Estimates for ideal, clean interfaces

According to surrogate r2SCAN+rVV10, Ag(110)/Ti$_3$Al(20$\bar{2}$1) has a work of separation of 2.7 J m⁻².
According to surrogate r2SCAN+rVV10, an Al(111) coating on α-cristobalite-structured SiO$_2$(101) (remark: this method failed a lab check: a work of adhesion's change between two substrates) has a work of separation of 0.26 J m⁻².
At the surrogate r2SCAN+rVV10 level, Tm(0001)/ZrNi$_3$(10$\bar{1}$0) shows a work of separation of 3.94 J m⁻².
At the surrogate r2SCAN+rVV10 level, Fe$_3$Al(100)/HoAs(100) shows a work of separation of 2.79 J m⁻².